Surrogate-model predictions

Within estimated HSE06, a nearest-neighbor pair of a Li atom at an interstitial site and Ta substituting for Hf in monoclinic HfO2 (remark: shallow levels aren't counted) is found to have a ε(+2/+1) above the valence band maximum of 4.24 eV.